crystal, symmetry, system, functional, migration barrier [eV]
ZrSi2, P6/mmm, "Si migration by the vacancy mechanism, path: the easiest", ML-r2SCAN on a learned potential's paths, 0.29
Gd(SH)S, R-3m, "hydrogen diffusion via vacancies, ion charge: 1, path: the easiest", ML-r2SCAN on a learned potential's paths, 0.73
Mg3Ga2O6, I4/mmm, "oxygen diffusion via vacancies, ion charge: -2, path: the easiest", ML-r2SCAN on a learned potential's paths, 0.78
Na2BeSe2, Ibam, "Be migration by the vacancy mechanism, charge: 3, path: the easiest", ML-r2SCAN+rVV10 on a learned potential's paths, 0.94
Y-123 (Ba2YCu3O7), -, "oxygen diffusion via vacancies, path: the easiest", ML-r2SCAN on a learned potential's paths, 0.64
MnB2, P6/mmm, "boron diffusion via vacancies, path: the easiest", ML-r2SCAN on a learned potential's paths, 0.86
Mg3AsO4, P-43n, "magnesium diffusion via vacancies, ion charge: 1, path: the easiest", ML-r2SCAN on a learned potential's paths, 1.08
HfGeAu6, Pmmn, "gold diffusion via vacancies, path: the easiest", ML-r2SCAN on a learned potential's paths, 0.42
CuSbTe2, Pnma, "migration of the antimony interstitial, ion charge: 1, path: the easiest", ML-r2SCAN on a learned potential's paths, 0.36
VCoSn, F-43m, "Co migration by the vacancy mechanism, charge: 2, path: the easiest", ML-HSE06 on a learned potential's paths, 1.82
Hf14Ti7Tc3O48, P-1, "O migration by the vacancy mechanism, charge: 2, path: the easiest", ML-r2SCAN+U on a learned potential's paths, 1.06
Ca3GeO, Pnma, "Ca migration by the interstitial mechanism, charge: 2, path: the easiest", ML-r2SCAN+rVV10 on a learned potential's paths, 0.22